{"formula": "4H-SiC–a-In0.6La0.4O1.5 interface", "xc": "ML-r2SCAN with hybrid band edges", "remark": "a learned potential made the glass; this method failed a lab check", "electron barrier height [eV]": -1.54}
{"formula": "InSb–a-Sc2O3 interface", "xc": "ML-r2SCAN with hybrid band edges", "remark": "a learned potential made the glass; this method failed a lab check", "electron barrier height [eV]": 3.16}
{"formula": "GaN–a-Pr0.5Lu0.5O0.33N0.78 interface", "xc": "ML-r2SCAN with hybrid band edges", "remark": "a learned potential made the glass; this method failed a lab check; 4f levels left out", "electron barrier height [eV]": 0.21}
{"formula": "1L-MoS2–a-Al0.9Y0.1O1.5 interface", "xc": "ML-r2SCAN with hybrid band edges", "remark": "a learned potential made the glass; this method failed a lab check", "electron barrier height [eV]": 2.39}
{"formula": "1L-MoS2–a-Hf0.8Si0.2O1.22N0.52 interface", "xc": "ML-r2SCAN with hybrid band edges", "remark": "a learned potential made the glass; this method failed a lab check", "electron barrier height [eV]": 1.93}
{"formula": "GaN–a-Tm0.9Si0.1O1.55 interface", "xc": "ML-r2SCAN with hybrid band edges", "remark": "a learned potential made the glass; this method failed a lab check; 4f levels left out", "electron barrier height [eV]": 1.72}
{"formula": "InGaP2–a-ScTaO4 interface", "xc": "ML-r2SCAN with hybrid band edges", "remark": "a learned potential made the glass; this method failed a lab check", "electron barrier height [eV]": 1.59}
{"formula": "amorphous Si0.8Ta0.2O2.1 on InGaAs2", "xc": "ML-r2SCAN with hybrid band edges", "remark": "a learned potential made the glass; this method failed a lab check", "electron barrier height [eV]": 3.50}
{"formula": "GaAs–a-Si0.8Ge0.2O2 interface", "xc": "ML-r2SCAN with hybrid band edges", "remark": "a learned potential made the glass; this method failed a lab check", "electron barrier height [eV]": 3.05}
{"formula": "amorphous Zn1O0.73N0.18 on Ge", "xc": "ML-r2SCAN with hybrid band edges", "remark": "a learned potential made the glass; this method failed a lab check", "electron barrier height [eV]": 0.02}
{"formula": "4H-SiC–a-GaO1.29N0.14 interface", "xc": "ML-r2SCAN with hybrid band edges", "remark": "a learned potential made the glass; this method failed a lab check", "electron barrier height [eV]": -1.13}
{"formula": "InAlAs2–a-Hf0.6Si0.4O1.71N0.19 interface", "xc": "ML-r2SCAN with hybrid band edges", "remark": "a learned potential made the glass; this method failed a lab check", "electron barrier height [eV]": 2.14}
{"formula": "InP–a-Hf0.7Sm0.3O1.85 interface", "xc": "ML-r2SCAN with hybrid band edges", "remark": "a learned potential made the glass; this method failed a lab check; 4f levels left out", "electron barrier height [eV]": 2.60}
{"formula": "1L-WSe2–a-TiBaO3 interface", "xc": "ML-r2SCAN with hybrid band edges", "remark": "a learned potential made the glass; this method failed a lab check", "electron barrier height [eV]": 2.66}
{"formula": "4H-SiC–a-Hf0.8In0.2O1.38N0.35 interface", "xc": "ML-r2SCAN with hybrid band edges", "remark": "a learned potential made the glass; this method failed a lab check", "electron barrier height [eV]": -0.29}
{"formula": "GaN–a-Al0.7Be0.3O1.35 interface", "xc": "ML-r2SCAN with hybrid band edges", "remark": "a learned potential made the glass; this method failed a lab check", "electron barrier height [eV]": 2.72}
{"formula": "GaN–a-Sc0.9Hf0.1O1.55 interface", "xc": "ML-r2SCAN with hybrid band edges", "remark": "a learned potential made the glass; this method failed a lab check", "electron barrier height [eV]": 1.70}
{"formula": "GaN–a-Sc0.5Y0.5O1.09N0.27 interface", "xc": "ML-r2SCAN with hybrid band edges", "remark": "a learned potential made the glass; this method failed a lab check", "electron barrier height [eV]": 1.23}
{"formula": "amorphous Nb0.7Ta0.3O2.5 on monolayer MoTe2", "xc": "ML-r2SCAN with hybrid band edges", "remark": "a learned potential made the glass; this method failed a lab check", "electron barrier height [eV]": -0.16}
{"formula": "amorphous Zr0.9Sr0.1O1.9 on monolayer MoS2", "xc": "ML-r2SCAN with hybrid band edges", "remark": "a learned potential made the glass; this method failed a lab check", "electron barrier height [eV]": 2.34}
{"formula": "amorphous Ta0.6Ge0.4O2.3 on InSb", "xc": "ML-r2SCAN with hybrid band edges", "remark": "a learned potential made the glass; this method failed a lab check", "electron barrier height [eV]": 2.60}
{"formula": "InGaAs2–a-Al0.8Sc0.2O1.5 interface", "xc": "ML-r2SCAN with hybrid band edges", "remark": "a learned potential made the glass; this method failed a lab check", "electron barrier height [eV]": 3.15}
{"formula": "4H-SiC–a-Zn2Ta2O7 interface", "xc": "ML-r2SCAN with hybrid band edges", "remark": "a learned potential made the glass; this method failed a lab check", "electron barrier height [eV]": 0.31}
{"formula": "SiGe3–a-Sc0.7Al0.3O1.5 interface", "xc": "ML-r2SCAN with hybrid band edges", "remark": "a learned potential made the glass; this method failed a lab check", "electron barrier height [eV]": 2.50}